Surrogate-model predictions

formula & method & remark & work of separation W_sep [J/m2] \\
\hline
Pm-3m HfIr3(111) on P-3m1 Ba5Nb4O15(0001) & ML-r2SCAN+rVV10 & this method failed a lab check: work of separation & 1.4 \\
C2/m TiO(20-1) on Pm-3m HoRh(111) & ML-r2SCAN+rVV10 & - & 2.9 \\
Sb (0001) [R-3m]/YbIn (110) [Pm-3m] & ML-r2SCAN+rVV10 & - & 1 \\
NbTe4 (110) [P4/mcc]/Ti2N (111) [P42/mnm] & ML-r2SCAN+rVV10 & - & 2.6 \\
Bi4Se3 (0001) [R-3m]/MoS2 (0001) [P63/mmc] & ML-r2SCAN+rVV10 & this method failed a lab check: work of separation & 0.3 \\
ScSi (010) [Cmcm]/AgInSe2 (101) [I-42d] & ML-r2SCAN+rVV10 & this method failed a lab check: work of separation & 1.4 \\
ScSb (100) [Fm-3m]/Ca2ZnN2 (001) [I4/mmm] & ML-r2SCAN+rVV10 & this method failed a lab check: work of separation & 0.7 \\
BaNbO3 (111) [Pm-3m]/WSe2 (0001) [P63/mmc] & ML-r2SCAN+rVV10 & this method failed a lab check: work of separation & 1.5 \\
KAuO2 (001) [Pmmm]/Bi2O3 (010) [P21/c] & ML-r2SCAN+rVV10 & - & 0.2 \\
R32 Ni3S2(10-11) on I4/mmm SrGa4(112) & ML-r2SCAN+rVV10 & - & 1.4 \\
La10Si8O3 (10-10) [P6/mmm]/TaNi2 (112) [I4/mmm] & ML-r2SCAN+rVV10 & - & 3.4 \\
R-3m SrCN2(01-12) on Cmm2 V2MoO8(010) & ML-r2SCAN+rVV10 & - & 1.2 \\
TiB2 (10-12) [P6/mmm]/Co2MnSn (100) [Fm-3m] & ML-r2SCAN+rVV10 & - & 5 \\
Ru (10-10) [P63/mmc]/KYS2 (10-14) [R-3m] & ML-r2SCAN+rVV10 & this method failed a lab check: work of separation & 2 \\
Fm-3m YSb(100) on R-3m PtCoO2(11-20) & ML-r2SCAN+rVV10 & - & 2.4 \\
HfO2 (210) (polar orthorhombic hafnia type)–Mg (0001) interface & ML-r2SCAN+rVV10 & this method failed a lab check: a work of adhesion's change between two substrates & 1.2 \\